α-Al(100)/tetragonal BaS3(001) interface / ML-r2SCAN+rVV10 with HSE06 band edges (remark: this method failed a lab check) / n-type Schottky barrier 0.86 eV
ScWO4Cl (103) surface [P4/nmm, no. 129], from the bulk band edges / ML-r2SCAN meta-GGA / ionisation energy 8.61 eV
BeGeAsP [Cc, no. 9] / ML-r2SCANh / high-frequency dielectric constant ε∞ 9.8
amorphous W0.46Nb0.25Cr0.05B0.24 / ML-r2SCAN meta-GGA (remark: a learned potential made the glass; the modulus is about 15% above a fully relaxed glass's) / E 233 GPa
amorphous Cr58Ba23Ag12La7 oxide / ML-r2SCAN+rVV10 (remark: a learned potential made the glass) / E 42.0 GPa
Ag3Pd2PtRh3S12 [Imma] / ML-r2SCAN meta-GGA / modulus of rigidity 30.6 GPa
Ag2HgSiS4 [I-4] / ML-r2SCAN+rVV10 / formation enthalpy -0.40 eV per atom
bilayer SiAs / ML-r2SCAN+rVV10 (remark: this method failed a lab check) / interfacial work of separation 0.257 J m-2
magnesium tin nitride (110) surface [I-42d, no. 122] / ML-r2SCAN meta-GGA / r²SCAN adsorption energy of H -1.24 eV
ScGeNbO6 (001) surface [P21/c, no. 14] / ML-r2SCAN meta-GGA / surface formation energy 1.07 J m-2
La5Fe2Ag [R-3c, no. 167] / ML-r2SCAN meta-GGA / plasma frequency 1.95 eV
Sm3Pt2Al [P4/mmm], (103) surface / ML-r2SCAN meta-GGA / surface formation energy 1.03 J m-2
TiAl(101) on SnO2(100) (rutile structure) / ML-r2SCAN+rVV10 (remark: this method failed a lab check) / ideal work of separation (W_sep) 4.05 J m-2
KRbFeAgF6 (101) surface [I-4, no. 82] / ML-r2SCAN meta-GGA / ionisation energy 5.03 eV
ThAu2Zr [Fm-3m], (110) surface / ML-r2SCAN meta-GGA / WF 3.51 eV
amorphous Co58Fe22B16Zr4 / ML-r2SCAN meta-GGA (remark: a learned potential made the glass; the modulus is about 15% above a fully relaxed glass's) / E 167 GPa
ZrCoRu2B [P4/mmm, no. 123], diffusion of interstitial ruthenium, path: the easiest / ML-r2SCAN on a learned potential's paths / diffusion barrier 1.08 eV
antimony [R-3m, no. 166], dilute solid solution of aluminum / ML-r2SCAN+rVV10 / E_sol relative to the pure solute element 0.34 eV
Nb18V12Zn2O41 [Cmc21, no. 36], neutral missing niobium atom, Nb-rich / ML-r2SCAN+U / E_f 1.87 eV
RaLaAlO4 [P212121, no. 19] / ML-SCAN / formation enthalpy -3.36 eV per atom
KLaNb4O12 [Pmc21, no. 26] / ML-r2SCAN meta-GGA / predicted band gap Eg 2.77 eV
TiTaFe4 (110) surface [F-43m, no. 216] / ML-r2SCAN meta-GGA / WF 4.22 eV
amorphous O63Si37 oxynitride with 21% N / an ML model of a learned potential / volumetric mass density 2.75 g/cc
Hg2BeSe3 (110) surface [Cmc21, no. 36], from the bulk band edges / ML-r2SCAN+rVV10 / ionisation energy 5.60 eV